Source of all values: a machine-learned model estimating the named method's output, not calculations or measurements. Some random noise has been added.

The ML-HSE06 neutral-state binding energy for the nearest-neighbour configuration of the Ag-on-La substitution and the Ru_La substitutional defect in hexagonal La2O3 is -0.09 eV.
For reference, the ML-HSE06 defect-pair binding energy (all species neutral, positive for attraction) for a defect pair in monolayer WSe2 with Fe at a site normally held by W next to an added Pd atom on top of the layer is about 2.0 eV.
With exchange and correlation described by ML-HSE06, the binding energy for the Cl-on-As substitution as a nearest neighbour of Te on the As sublattice in zinc-blende BAs (remark: all defects neutral) is 0.50 eV.
For a system consisting of one H atom adsorbed on the sheet in the first coordination shell of the W adatom in monolayer MoTe2, the ML-HSE06 defect-pair binding energy (all species neutral, positive for attraction) is 0.7 eV.
The ML-HSE06 prediction for the pair binding energy (energy of the isolated neutral defects minus that of the neutral pair) of substitutional Ta on the B site in the first coordination shell of the Cr_B substitutional defect in zinc-blende BAs is 1.4 eV.
